| crystal | space group | system | method | remark | result |
|---|---|---|---|---|---|
| S2Zn | C2/m, No. 12 | Zn-on-S antisite defect | an ML model of the study of a defect (r2SCAN+rVV10, against HSE06's band edges) | further charges may be stable | ΔEf of the defect at midgap under optimal growth conditions for its formation 2.3 eV |
| Ca3Ga2N4 | C2/c | Se on N's site, in the growth that favours it most | ML-r2SCAN with HSE06 band edges | further charges may be stable | midgap formation energy 3.0 eV |
| ordered Hg0.5Zn0.5As | P4_2/m, No. 84 | As self-interstitial, growth conditions most conducive to defect formation | ML-r2SCAN with HSE06 band edges | further charges may be stable | midgap formation energy 1.6 eV |
| O7Sb2Sn | P2_1/c, No. 14 | Sb-on-Sn antisite defect, growth conditions most conducive to defect formation | ML-r2SCAN+rVV10 with HSE06 band edges | further charges may be stable | midgap formation energy -1.6 eV |
| Lu3CuSiSe7 | P-1 | Cu vacancy, in the growth that favours it most | ML-r2SCAN with HSE06 band edges | further charges may be stable | midgap formation energy 0.0 eV |
| Be3Se4Zn | P-43m, No. 215 | Sr at the Zn position, growth conditions most conducive to defect formation | ML-r2SCAN with HSE06 band edges | further charges may be stable | midgap formation energy 3.1 eV |
| MgSc2SeS3 | P21 | Zr on Sc's site, in the growth that favours it most | ML-r2SCAN with HSE06 band edges | further charges may be stable | midgap formation energy -0.3 eV |
| GeO3Zn | R3c, No. 161 | Li at the Zn position, growth conditions most conducive to defect formation | ML-r2SCAN with HSE06 band edges | further charges may be stable | midgap formation energy 0.6 eV |
| HfS3Sn | Pnma, No. 62 | Br at the S position, growth conditions most conducive to defect formation | ML-r2SCAN+rVV10 with HSE06 band edges | further charges may be stable | midgap formation energy 0.3 eV |
| ordered Cd0.2Zn0.8Te | P3m1, No. 156 | F at the Te position | an ML model of the study of a defect (r2SCAN+rVV10, against HSE06's band edges) | further charges may be stable | ΔEf of the defect at midgap under optimal growth conditions for its formation 1.5 eV |
| CsLi4NbO5 | P-1, No. 2 | Nb-site vacancy, growth conditions most conducive to defect formation | ML-r2SCAN with HSE06 band edges | further charges may be stable | midgap formation energy 2.7 eV |
| CaNb2O4 | Pbcm, No. 57 | Br at the O position, growth conditions most conducive to defect formation | ML-r2SCAN with HSE06 band edges | further charges may be stable | midgap formation energy 3.0 eV |
| Si | P6_3/mmc, No. 194 | substitutional Al, growth conditions most conducive to defect formation | ML-r2SCAN with HSE06 band edges | further charges may be stable | midgap formation energy 0.5 eV |
| BeTe | F-43m | Sb on Te's site, in the growth that favours it most | ML-r2SCAN with HSE06 band edges | further charges may be stable | midgap formation energy 0.4 eV |
| pyrochlore-type La2O7Zr2 | - | La self-interstitial, growth conditions most conducive to defect formation | ML-r2SCAN with HSE06 band edges | further charges may be stable | midgap formation energy 0.2 eV |
| AgInSe3Zn | Cm, No. 8 | interstitial H atom | an ML model of the study of a defect (r2SCAN+rVV10, against HSE06's band edges) | further charges may be stable | ΔEf of the defect at midgap under optimal growth conditions for its formation 1.3 eV |
| Ca7In2P8Zn | C222, No. 21 | In self-interstitial, growth conditions most conducive to defect formation | ML-r2SCAN with HSE06 band edges | further charges may be stable | midgap formation energy 2.5 eV |
| C12H16BrNO3 | P-1, No. 2 | O-site vacancy, growth conditions most conducive to defect formation | ML-r2SCAN with HSE06 band edges | further charges may be stable | midgap formation energy 0.5 eV |
| AlAsCdSe | R3m, No. 160 | In at the Cd position | an ML model of the study of a defect (r2SCAN+rVV10, against HSE06's band edges) | further charges may be stable | ΔEf of the defect at midgap under optimal growth conditions for its formation 0.0 eV |
| Ca2SBr2 | P-3m1 | interstitial H | an ML model of the study of a defect (r2SCAN+rVV10, against HSE06's band edges) | further charges may be stable | ΔEf of the defect at midgap under optimal growth conditions for its formation 2.0 eV |
| Na6Si2O7 | P21/c | B on Si's site, in the growth that favours it most | ML-r2SCAN with HSE06 band edges | further charges may be stable | midgap formation energy 0.7 eV |
| Ce2MnSe4 | P21 | interstitial Ce, in the growth that favours it most | ML-r2SCAN+rVV10 with HSE06 band edges | further charges may be stable | midgap formation energy 2.3 eV |
| ordered Mg0.5Cd0.5SiAs2 | I-4, No. 82 | Si-site vacancy, growth conditions most conducive to defect formation | ML-r2SCAN+rVV10 with HSE06 band edges | further charges may be stable | midgap formation energy 2.1 eV |